Estimates for ideal, clean interfaces

formula & theory & remark & result \\
\hline
FeNi3(111)/Ga(100) stack & estimated r2SCAN+rVV10 & - & work per unit area to separate the interface into two free surfaces 3.51 J/m² \\
SnO2(100) with a Cu3Au(111) overlayer & estimated r2SCAN+rVV10 & this method failed a lab check: a work of adhesion's change between two substrates & reversible work per unit area to separate the interface into two free surfaces 1.27 J/m² \\
MnPt(101)/Sr3Ti2O7(001) stack & estimated r2SCAN+rVV10 & this method failed a lab check: work of separation & work per unit area to separate the interface into two free surfaces 1.14 J/m² \\
I4/mcm Ta2Ni(110) on P-3m1 Ni2In3(0001) & estimated r2SCAN+rVV10 & - & work per unit area to separate the interface into two free surfaces 3.47 J/m² \\